Approximate values from a learned model (not calculations).

ML-r²SCAN+rVV10 run on 1L-WS₂ in contact with Ag(110) finished: energy per unit area to separate the interface into unrelaxed slabs = 0.70 J m-2
ML-r²SCAN+rVV10 run on 1L-ZrNCl in contact with TiTe₂ finished: energy per unit area to separate the interface into unrelaxed slabs = 0.22 J m-2
ML-r²SCAN+rVV10 run on 1L-MoTe₂ in contact with ZrSiS finished: energy per unit area to separate the interface into unrelaxed slabs = 0.32 J m-2
ML-r²SCAN+rVV10 run on monolayer GeSe on Ag(110) finished: energy per unit area to separate the interface into unrelaxed slabs = 0.97 J m-2